Machine-learning estimates, not calculations

| compound | method | remark | work of separation [J/m²] |
|---|---|---|---|
| I-42m NiSi3P4(101) on F-43m ZnS(110) | ML-predicted r2SCAN+rVV10 | - | 1.15 |
| cubic CdS(111)A on a trigonal BaMg2Bi2(0001) substrate | ML-predicted r2SCAN+rVV10 | - | 0.92 |
| Immm Ti3B4(001) on Pnma HfSi(001) | ML-predicted r2SCAN+rVV10 | - | 3.13 |
| Fd-3m Fe3O4(110) on P42/mnm Ti2N(111) | ML-predicted r2SCAN+rVV10 | - | 3.45 |
| orthorhombic PtSi(100) on a cubic BeS(111)A substrate | ML-predicted r2SCAN+rVV10 | this method failed a lab check: work of separation | 1.49 |
| cubic HfC(100) on a CsCl-type TbZn(110) substrate | ML-predicted r2SCAN+rVV10 | - | 2.25 |
| hexagonal NbSe2(0001) on an α-Ti2Se(110) substrate | ML-predicted r2SCAN+rVV10 | - | 2.54 |
| α-V2C(110) on a cubic FeNi3(110) substrate | ML-predicted r2SCAN+rVV10 | - | 5.73 |
| Pmmn Ag3Sn(001) on R-3m KHoS2(10-11) | ML-predicted r2SCAN+rVV10 | this method failed a lab check: work of separation | 0.63 |
| I4/mmm NbGa3(112) on P42/mnm MgF2(100) | ML-predicted r2SCAN+rVV10 | this method failed a lab check: work of separation | 0.38 |
| cubic VH2(111) on a β-Ba2TiO4(001) substrate | ML-predicted r2SCAN+rVV10 | this method failed a lab check: work of separation | 0.44 |
| orthorhombic Hf3AlN(001) on an orthorhombic BaPdS2(010) substrate | ML-predicted r2SCAN+rVV10 | this method failed a lab check: work of separation | 2.22 |
| rhombohedral Ba3Nb2O8(01-12) on an orthorhombic BaNb2O6(001) substrate | ML-predicted r2SCAN+rVV10 | - | 1.72 |
| NiSi(111) (MnP type) with a Be(0001) overlayer | ML-predicted r2SCAN+rVV10 | this method has passed no lab check, and failed one on pairs that react | 2.84 |
| bcc Mo(111) on a cubic ZrMo2(100) substrate | ML-predicted r2SCAN+rVV10 | - | 4.68 |
| trigonal TiSe2(0001) on a C40 TaGe2(0001) substrate | ML-predicted r2SCAN+rVV10 | - | 1.01 |
| aragonite-type LaBO3(100) on a cubic ZnS(110) substrate | ML-predicted r2SCAN+rVV10 | - | 0.57 |
| rhombohedral KPrTe2(10-14) on a cubic SiC2N4(100) substrate | ML-predicted r2SCAN+rVV10 | - | 0.67 |
| Fm-3m Au(100) on Im-3m Li(110) | ML-predicted r2SCAN+rVV10 | - | 3.02 |
| orthorhombic RuAs2(101) on a rhombohedral CuRhO2(01-12) substrate | ML-predicted r2SCAN+rVV10 | - | 2.03 |
| tetragonal Ta2Se(001) on a tetragonal Fe2B(101) substrate | ML-predicted r2SCAN+rVV10 | - | 1 |
| Fm-3m YB12(111) on P-3m1 MgCl2(0001) | ML-predicted r2SCAN+rVV10 | this method failed a lab check: work of separation | 0.19 |
| cubic LaZn(100) on a cubic FeNi3(100) substrate | ML-predicted r2SCAN+rVV10 | - | 3.79 |
| Fm-3m LuS(100) on P63/mmc PdTe(0001) | ML-predicted r2SCAN+rVV10 | - | 2.12 |
| scheelite-type ZrGeO4(112) on an orthorhombic Ba2ZnAs2(010) substrate | ML-predicted r2SCAN+rVV10 | - | 1.13 |
| cubic Ag3PO4(110) on a tetragonal GeO2(110) substrate | ML-predicted r2SCAN+rVV10 | - | 0.58 |
| orthorhombic CaAg(001) on a cubic HfRu(110) substrate | ML-predicted r2SCAN+rVV10 | - | 2.31 |
| Fm-3m YH2(110) on Fm-3m InTe(111) | ML-predicted r2SCAN+rVV10 | - | 1.55 |
| monoclinic Al2O3(100) on an orthorhombic GeSe(100) substrate | ML-predicted r2SCAN+rVV10 | - | 0.41 |
| monoclinic Pt3Si(10-1) on an orthorhombic Sb2S3(101) substrate | ML-predicted r2SCAN+rVV10 | this method failed a lab check: work of separation | 1.12 |
| fcc Cu(100) on an orthorhombic BaCl2(100) substrate | ML-predicted r2SCAN+rVV10 | this method failed a lab check: work of separation | 0.59 |
| orthorhombic LaFeO3(110) on a monoclinic Ta2O5(100) substrate | ML-predicted r2SCAN+rVV10 | - | 1.87 |